tetragonal Ca₄GeP₄ (P4₂/nmc, no. 137), Sb at the Ge position, in the growth that favours it most by ML-r2SCAN with HSE06 band edges (remark: further charges may be stable) => defect formation enthalpy with the Fermi energy at midgap 1.0 eV
ZnAl2SiN4 (Pmn21), (230) surface by ML-r2SCAN => surface energy per unit area 2.3 J/m2
cubic PuMnBa₂O₆ (Fm-3m, no. 225) by ML-r2SCAN+U => B0 138 GPa
I4mm PZT 50/50 (110) [perovskite (100)]/Pnma gadolinium orthogallate (100) interface by ML-r2SCAN+rVV10 (remark: this method failed a lab check) => interfacial work of separation 2.0 J/m2